Within ML-r²SCAN, MgMnGa2Pd4 (space group R3m) is found to have a Debye temperature of 266 K.

B8 Cr2 Ti1 Y1 (space group Pmc2₁, #26) was studied in ML-r²SCAN, where its Debye temperature equals 1012 K.

Co1 Nb1 Re6 (space group P4/mmm, #123) was studied in ML-r²SCAN, where its Debye temperature equals 384 K.

Ag2 Mg2 Sn1 (space group I4/mmm, #139) was studied in ML-r²SCAN, where its Debye temperature equals 217 K.

La4 Pd3 Zn1 (space group Pmm2, #25) was studied in ML-r²SCAN, where its Debye temperature equals 151 K.

Within ML-r²SCAN, Bi1 Ir1 La1 O1 (space group P4/nmm, #129) is found to have a Debye temperature of 223 K.

Hf2 Pt3 Rh1 (space group P4/mmm, #123) was studied in ML-r²SCAN, where its Debye temperature equals 280 K.

MgSe (space group P63mc) was studied in ML-r²SCAN, where its Debye temperature equals 257 K.

Within ML-r²SCAN+rVV10, Ca6Zn3Te2S (space group Amm2) is found to have a Debye temperature of 269 K.

Within ML-r²SCAN, LaLu3Ti3O12 (space group Pc) is found to have a Debye temperature of 495 K.

Within ML-r²SCAN, Ca1 Ir2 P1 (space group I4₁/amd, #141) is found to have a Debye temperature of 324 K.

Hf2Ti6NbMoN10 (space group Amm2) was studied in ML-r²SCAN, where its Debye temperature equals 722 K.

Ca2 Ge1 Mg9 (space group R3̄m, #166) was studied in ML-r²SCAN, where its Debye temperature equals 370 K.

Within ML-r²SCAN, Ca6 Cu1 S2 Se3 (space group C2/m, #12) is found to have a Debye temperature of 353 K.

Within ML-r²SCAN, La5 Mg1 Sn3 (space group Im3̄m, #229) is found to have a Debye temperature of 209 K.

Within ML-r²SCAN, Y6Zn2Ga10Au11 (space group I-4m2) is found to have a Debye temperature of 218 K.